OK so Cd2Sb2S7 has an ML-estimated direct band gap of 2.46 electron-volts.